Estimates for ideal, clean interfaces

Task: estimate the ML-estimated r2SCAN+rVV10 result for BaMg2Bi2(0001) (P-3m1) on top of V2MoO8(010) (Cmm2).
Answer: work of interfacial separation 1.66 J m⁻²

Q: What does ML-estimated r2SCAN+rVV10 give for potassium fluoride (100) (Fm-3m) on top of silver bromide (100) (Fm-3m)?
A: The work of interfacial separation is 0.33 J m⁻².

Task: estimate the ML-estimated r2SCAN+rVV10 result for Pnnm CrB4(101) on Pm-3m LaMg(110).
Answer: work of interfacial separation 3.06 J m⁻²

Task: estimate the ML-estimated r2SCAN+rVV10 result for Pm-3m SrHg(110) on Fm-3m Co(110).
Answer: work of interfacial separation 2.17 J m⁻²

Task: estimate the ML-estimated r2SCAN+rVV10 result for aluminum(001)/osmium dioxide (110) (rutile structure) (remark: this method has passed no lab check, and failed one on pairs that react).
Answer: work of separation (WoS) 3.09 J m⁻²

Task: estimate the ML-estimated r2SCAN+rVV10 result for cerium(111)/yttrium oxyfluoride (0001) (rhombohedral oxyfluoride structure) (remark: this method failed a lab check: a work of adhesion's change between two substrates).
Answer: work of separation (WoS) 0.8 J m⁻²

Task: estimate the ML-estimated r2SCAN+rVV10 result for F-43m ThNiSn(110) on Fm-3m K2Se(110).
Answer: work of interfacial separation 0.9 J m⁻²

Task: estimate the ML-estimated r2SCAN+rVV10 result for Zr3Te(100) (I-4) on top of Cu6Sn5(110) (C2/c).
Answer: work of interfacial separation 2.66 J m⁻²

Q: What does ML-estimated r2SCAN+rVV10 give for zirconium disilicide (001) (Cmcm) on top of niobium ditelluride (10-1) (C2/m)?
A: The work of interfacial separation is 1.16 J m⁻².

Q: What does ML-estimated r2SCAN+rVV10 give for dinickel germanide (001) (Pnma) on top of scandium dodecaboride (110) (Fm-3m)?
A: The work of interfacial separation is 4.42 J m⁻².

Task: estimate the ML-estimated r2SCAN+rVV10 result for Ti3InN(100) (Pm-3m) on top of BaMg2Sb2(0001) (P-3m1) (remark: this method failed a lab check: work of separation).
Answer: work of interfacial separation 1.72 J m⁻²

Q: What does ML-estimated r2SCAN+rVV10 give for lithium(110) (Im-3m) on top of LaZn5(0001) (P6/mmm)?
A: The work of interfacial separation is 2.1 J m⁻².

Task: estimate the ML-estimated r2SCAN+rVV10 result for ScAlN2(010) (Pmc2_1) [wurtzite (10-10)] on top of barium hexafluorostannate (11-20) (R-3).
Answer: work of interfacial separation 1.71 J m⁻²

Q: What does ML-estimated r2SCAN+rVV10 give for Cmcm Pd3S(001) on I4/mmm NbPd3(101)?
A: The work of interfacial separation is 4.61 J m⁻².

Q: What does ML-estimated r2SCAN+rVV10 give for copper(100) (Fm-3m) on top of indium germanate (111) (C2/m) (remark: this method failed a lab check: work of separation)?
A: The work of interfacial separation is 1.73 J m⁻².

Task: estimate the ML-estimated r2SCAN+rVV10 result for CuAu(101) on Ni2B(112) (CuAl2 structure) (remark: this method has passed no lab check, and failed one on pairs that react).
Answer: work of separation (WoS) 2.99 J m⁻²

Task: estimate the ML-estimated r2SCAN+rVV10 result for technetium(10-10) (P6_3/mmc) on top of MgAs4(100) (P4_12_12) (remark: this method failed a lab check: work of separation).
Answer: work of interfacial separation 2.34 J m⁻²

Task: estimate the ML-estimated r2SCAN+rVV10 result for P-6m2 ZrTe(11-20) on Pna21 ZnGeN2(100) (remark: this method failed a lab check: work of separation).
Answer: work of interfacial separation 2.05 J m⁻²

Q: What does ML-estimated r2SCAN+rVV10 give for Ni3Sn4(001) (C2/m) on top of lithium iodide (100) (Fm-3m) (remark: this method failed a lab check: work of separation)?
A: The work of interfacial separation is 0.38 J m⁻².

Q: What does ML-estimated r2SCAN+rVV10 give for Ir(001) on SiO2(111) (α-cristobalite structure) (remark: this method failed a lab check: a work of adhesion's change between two substrates)?
A: The work of separation (WoS) is 1.04 J m⁻².

Task: estimate the ML-estimated r2SCAN+rVV10 result for barium(110)/Pb-terminated lead titanate (100) (tetragonal perovskite structure) (remark: this method failed a lab check: a work of adhesion's change between two substrates).
Answer: work of separation (WoS) 0.88 J m⁻²

Task: estimate the ML-estimated r2SCAN+rVV10 result for cadmium cyanamide (01-12) (R-3m) on top of CaZnF4(001) (I4_1/a).
Answer: work of interfacial separation 0.56 J m⁻²

Q: What does ML-estimated r2SCAN+rVV10 give for CuZn(110)/aluminum fluoride (10−10) (rhombohedral trifluoride structure) (remark: this method failed a lab check: a work of adhesion's change between two substrates)?
A: The work of separation (WoS) is 0.22 J m⁻².

Task: estimate the ML-estimated r2SCAN+rVV10 result for Ni3Sn4(100) (C2/m) on top of niobium arsenide (103) (I4_1md).
Answer: work of interfacial separation 2.19 J m⁻²

Task: estimate the ML-estimated r2SCAN+rVV10 result for P6/mmm ThNi2(10-10) on P4/mmm CoPt(001).
Answer: work of interfacial separation 4.57 J m⁻²

Task: estimate the ML-estimated r2SCAN+rVV10 result for Pm-3m LuPd(100) on P6/mmm YSi2(11-20).
Answer: work of interfacial separation 2.52 J m⁻²

Q: What does ML-estimated r2SCAN+rVV10 give for zinc(0001) (P6_3/mmc) on top of RbTmO2(0001) (R-3m) (remark: this method failed a lab check: work of separation)?
A: The work of interfacial separation is 0.37 J m⁻².

Task: estimate the ML-estimated r2SCAN+rVV10 result for ditantalum boride (101) (I4/mcm) on top of indium monotelluride (111) (Fm-3m).
Answer: work of interfacial separation 2.48 J m⁻²

Task: estimate the ML-estimated r2SCAN+rVV10 result for ditantalum silicide (101) (I4/mcm) on top of diplatinum silicide (100) (I4/mmm).
Answer: work of interfacial separation 4.01 J m⁻²

Task: estimate the ML-estimated r2SCAN+rVV10 result for indium(001) (I4/mmm) on top of boron phosphide (110) (F-43m) (remark: this method failed a lab check: work of separation).
Answer: work of interfacial separation 1.32 J m⁻²

Task: estimate the ML-estimated r2SCAN+rVV10 result for copper(110) (Fm-3m) on top of LaNi2(100) (Fd-3m).
Answer: work of interfacial separation 3.12 J m⁻²

Q: What does ML-estimated r2SCAN+rVV10 give for zinc rhodium oxide (100) (Fd-3m) on top of zinc aluminum telluride (100) (I-4)?
A: The work of interfacial separation is 1.68 J m⁻².